Estimates from a network trained on simulations for possibly hypothetical materials (not calculations)

ML-r2SCAN meta-GGA run on SrCa3Si4O12 in P21, no. 4 finished: isotopically pure average lattice thermal conductivity at 300 K (r2SCAN, BTE) = 1.55 W/(m K)